Machine-learning estimates, not calculations

Crystal; Functional; Separation work [J m-2]
Pnma PdGe(101) on Im-3m Li(100); ML-estimated r2SCAN+rVV10; 2.06
Pm-3m FeNi3(110) on top of Cmcm ZrSi(010); ML-estimated r2SCAN+rVV10; 3.91